Machine-learning estimates, not calculations

crystal	symmetry	system	functional	remark	ε(0/-1) − E_v [eV]
zinc-blende GaAs	F-43m, #216	sodium at the gallium position neighboring tantalum at the gallium position	estimated HSE	shallow levels aren't counted	1.13